Crystal  Space group  System  Method  Remark  Transition level ε(1+/0) measured down from the CBM [eV]
V2Mg2O7  P2_1/c, no. 14  C_O defect  ML-HSE06  further charges may be stable  1.7
ZnHgGe2P4  I-4, no. 82  La_Hg defect  ML-HSE06  further charges may be stable  0.0
Zr2WO4(PO4)2  Pbcn  N on O's site  ML-r2SCAN with HSE06 band edges  further charges may be stable  4.2
ordered Mg0.5Cd0.5Se  P3m1, no. 156  Gd_Cd defect  ML-HSE06  further charges may be stable; 4f levels left out  0.0
Zn3YN3  P6_3/mmc, no. 194  H_i defect  ML-r2SCAN with HSE06 band edges  further charges may be stable  0.0
HfSe2  R-3m, no. 166  Nb_Hf defect  ML-r2SCAN+rVV10 with HSE06 band edges  further charges may be stable  0.7
KNa2BO3  Pmmn  Ba on K's site  ML-r2SCAN with HSE06 band edges  further charges may be stable  0.2
ZrMg3Si2O9  P2_1/c, no. 14  V_O defect  ML-DD-RSH-CAM  further charges may be stable  2.9
Pu(HPO3)2  P-3m1  Sr on P's site  ML-r2SCAN with HSE06 band edges  further charges may be stable  2.9
TiAl4O8  C2/m, no. 12  W_Ti defect  ML-r2SCAN with HSE06 band edges  further charges may be stable  0.9
SnAg2TeS2  Imm2, no. 44  Ba_Ag defect  ML-HSE06  further charges may be stable  0.0
BaGaSnH  P3m1  Nb on Sn's site  ML-r2SCAN with HSE06 band edges  further charges may be stable  0.4
GaMg2SbN4  Pmn2_1, no. 31  vanadium replacing Mg  ML-r2SCAN with HSE06 band edges  further charges may be stable  0.1
BiScO4  Cmmm  Mn on Sc's site  ML-HSE06  further charges may be stable  0.8
GaN  F-43m, no. 216  Al_Ga defect  ML-r2SCAN with HSE06 band edges  further charges may be stable  3.2
SiC  P63mc  interstitial H  ML-HSE06  further charges may be stable  1.1